{"formula": "SbMoIr₄S₅O₅", "sg": "P2₁2₁2", "xc": "ML-HSE06", "predicted minimum direct energy gap [eV]": 1.3}
{"formula": "TaMoOF₉", "sg": "P2₁/c", "xc": "ML-r2SCAN+rVV10", "predicted minimum direct energy gap [eV]": 4.4}
{"formula": "ScGeAsS₅", "sg": "P6₃mc", "xc": "ML-r2SCAN+rVV10", "predicted minimum direct energy gap [eV]": 1.2}
{"formula": "Si₁₈H₁₄O₄S₃", "sg": "P2₁", "xc": "ML-HSE06", "predicted minimum direct energy gap [eV]": 3.0}
{"formula": "NiCd₄ZnF₁₂", "sg": "C2/c", "xc": "ML-r2SCAN+U+rVV10", "predicted minimum direct energy gap [eV]": 3.4}
{"formula": "CuBa₃C₂O₈", "sg": "C2/m", "xc": "ML-r²SCAN", "predicted minimum direct energy gap [eV]": 1.5}
{"formula": "Dy(OH)2Cl", "sg": "P21/m", "xc": "ML-r2SCAN+rVV10", "remark": "4f levels left out", "predicted minimum direct energy gap [eV]": 5.3}
{"formula": "Tl4SnSe3", "sg": "P4/ncc", "xc": "ML-r2SCAN+rVV10", "predicted minimum direct energy gap [eV]": 0.5}
{"formula": "TaSnHoO₆", "sg": "P2₁/c", "xc": "ML-HSE06", "remark": "4f levels left out", "predicted minimum direct energy gap [eV]": 5.4}
{"formula": "VHg₂KBr₈", "sg": "P1̄", "xc": "ML-r2SCAN+rVV10", "predicted minimum direct energy gap [eV]": 1.0}
{"formula": "CsNaAgSeCl", "sg": "P1", "xc": "ML-r2SCAN+rVV10", "predicted minimum direct energy gap [eV]": 1.9}
{"formula": "CaSc2S4", "sg": "P2/m", "xc": "ML-r²SCAN", "predicted minimum direct energy gap [eV]": 1.5}
{"formula": "RbBaSiO₄H", "sg": "P2₁", "xc": "ML-r²SCAN", "predicted minimum direct energy gap [eV]": 4.7}
{"formula": "TmSiBO₅", "sg": "P3₁21", "xc": "ML-r²SCAN", "remark": "4f levels left out", "predicted minimum direct energy gap [eV]": 6.1}
{"formula": "PCrO₃", "sg": "P2₁/m", "xc": "ML-r²SCAN", "predicted minimum direct energy gap [eV]": 1.7}
{"formula": "C₇H₇IGe₂O₃", "sg": "P1̄", "xc": "ML-HSE06", "predicted minimum direct energy gap [eV]": 4.2}
{"formula": "PbMg₂Se₄", "sg": "Pnma", "xc": "ML-HSE06", "predicted minimum direct energy gap [eV]": 1.6}
{"formula": "LaTiMgFeO6", "sg": "Pc", "xc": "ML-r2SCAN+U", "predicted minimum direct energy gap [eV]": 2.6}
{"formula": "K₄SeS", "sg": "P4/mmm", "xc": "ML-HSE06+D3", "predicted minimum direct energy gap [eV]": 3.2}
{"formula": "BiSF", "sg": "R3̄m", "xc": "ML-HSE06", "predicted minimum direct energy gap [eV]": 2.3}
{"formula": "Cd₂Mg₃F₁₀", "sg": "Pbcn", "xc": "ML-HSE06", "predicted minimum direct energy gap [eV]": 6.9}
{"formula": "Ga₅AsP₄", "sg": "Cmc2₁", "xc": "ML-HSE06", "predicted minimum direct energy gap [eV]": 2.2}
{"formula": "LaSi3As5", "sg": "Pnma", "xc": "ML-HSE06", "predicted minimum direct energy gap [eV]": 0.9}
{"formula": "CeK₄O₄", "sg": "P1̄", "xc": "ML-HSE06", "predicted minimum direct energy gap [eV]": 3.8}